Machine-learning estimates, not calculations

{"formula": "theta-Al2O3", "case": "Al-site Li complexed with Al-site Fe (Li(Al)–Fe(Al))", "xc": "ML-predicted HSE06", "remark": "shallow levels aren't counted", "transition level above valence band (-2/-3) [eV]": 5.17}